These calculated values have been blurred a little, so none is exact

- GaAs in F-43m, interstitial ruthenium diffusion, zinc-blende, charge +2: approximate HSE06 (remark: At the highest saddle the closed shell isn't the lowest electronic state; If the spin changes on the way, to 2 unpaired electrons, the barrier in r2SCAN in the smaller cell could be as low as 1.29 eV; If the spin changes on the way, to 4 unpaired electrons, the barrier in r2SCAN in the smaller cell could be as low as 1.36 eV) migration barrier (in all three dimensions) 1.74 eV
- hexagonal SiC in P6_3mc, interstitial vanadium diffusion, 4H, neutral, unpaired electrons: 1: approximate r2SCAN meta-GGA (remark: The lowest form's or the saddle's largest moves, in the smaller cell and then in HSE06, add up to over 0.8 Å, so HSE06's value is less sure) migration barrier within the (0 0 1) plane 3.13 eV
- ZrSiO4, interstitial F atom, q = +1, zircon-type: approximate r2SCAN (remark: At the highest saddle the closed shell isn't the lowest electronic state) migration barrier (along [0 1 0]) 1.81 eV
- HfZrO4 in Pc, Li interstitial with charge +1, ordered ferroelectric: approximate r2SCAN kinetic barrier to long-range diffusion (along [1 0 0]) 1.23 eV
- Y2O3 in Ia-3, vacancy-mediated S_O (V_O partner) with charge 0, bixbyite: approximate HSE06 (remark: At the highest saddle the closed shell isn't the lowest electronic state) migration enthalpy (in all three dimensions) 2.53 eV
- SiO2 in P3221, H(i)^-1, α-quartz: approximate r2SCAN kinetic barrier to long-range diffusion (along [0 0 1]) 0.52 eV
- NiSi, substitutional Ru on the Ni sublattice diffusing with a Ni vacancy, orthorhombic: approximate r2SCAN migration energy (along [1 0 0]) 2.55 eV
- fluorite CaF2, Mg_Ca with a neighbouring V_Ca carrying total charge -2: approximate r2SCAN kinetic barrier to long-range diffusion (in all three dimensions) 1.64 eV
- indium phosphide, migration of the vanadium interstitial, charge state +3, unpaired electrons: 2: approximate hybrid DFT (HSE06) (remark: The program warned of excitonic_instability at the lowest form or on the highest hop, so an electronic state may not be the lowest) migration barrier in all three dimensions 1.28 eV
- rhombohedral LiTaO3, diffusing Au interstitials in the +3 charge state: approximate r2SCAN migration energy (in all three dimensions) 2.18 eV
- germanium, Ca interstitial in charge state +2: approximate HSE06 migration barrier (in all three dimensions) 1.11 eV
- AlN in P63mc, interstitial helium diffusion, wurtzite, charge 0: approximate HSE06 kinetic barrier to long-range diffusion (along [0 0 1]) 1.89 eV
- ZnS, 0 state of Ru atom at an interstitial site, zinc-blende, unpaired electrons: 2: approximate HSE06 kinetic barrier to long-range diffusion (in all three dimensions) 0.38 eV
- SnO, interstitially diffusing Si in charge state +2, tetragonal: approximate r2SCAN (remark: r2SCAN's barrier changed by +0.76 eV from the smaller supercell to the larger, so it may not be converged in the cell's size; The r2SCAN search in 216 sites also met a path whose top is at only about 1.3 eV) migration enthalpy (within the (0 0 1) plane) 1.78 eV
- NiSi2 in Fm-3m, P migration by the vacancy mechanism, fluorite-type, on Si's site, paired with a vacancy of Si: approximate r2SCAN rate-limiting migration barrier (in all three dimensions) 1.53 eV
- TaC, Ni(Ta) diffusing via V(Ta), rock-salt: approximate r2SCAN migration barrier (in all three dimensions) 3.59 eV
- TiO2 in P42/mnm, F in interstitial configuration in the +1 charge state, rutile: approximate r2SCAN (remark: At the highest saddle the closed shell isn't the lowest electronic state) migration barrier (along [1 -1 0]) 2.31 eV
- silicon, interstitial Hf carrying total charge 0, unpaired electrons: 2: approximate r2SCAN (remark: If the spin changes on the way, to 0 unpaired electrons, the barrier in HSE06 could be as low as 2.17 eV) energy barrier for diffusion (excluding formation) (in all three dimensions) 2.26 eV
- BeO, interstitial H atoms in the +1 charge state, wurtzite: approximate r2SCAN rate-limiting migration barrier (within the (0 0 1) plane) 0.28 eV
- tetragonal SrTiO3, Cl(i) carrying total charge +1: approximate r2SCAN migration barrier (in all three dimensions) 1.69 eV
- In2O3 in Ia-3, migration of interstitial He, bixbyite, charge 0: approximate r2SCAN kinetic barrier to long-range diffusion (in all three dimensions) 0.84 eV
- Y3Al5O12, Cl substituting O and migrating via a O vacancy with charge +1, garnet: approximate HSE06 (remark: At the highest saddle the closed shell isn't the lowest electronic state) migration barrier (in all three dimensions) 3.75 eV
- Al2O3 in C2/m, Ga interstitial with charge +1, θ-phase: approximate HSE06 migration barrier (along [0 1 0]) 0.13 eV
- Ag, Ga_Ag–V_Ag pair, fcc: approximate r2SCAN long-range migration barrier (in all three dimensions) 0.35 eV
- LaAlO3 in R-3c, sulfur migration by the interstitial mechanism, rhombohedral, charge +2: approximate HSE06 rate-limiting migration barrier (along [1 2 -1]) 1.88 eV
- BN in F-43m, Cr migration by the interstitial mechanism, zinc-blende, charge +2, unpaired electrons: 2: approximate r2SCAN migration barrier (in all three dimensions) 2.28 eV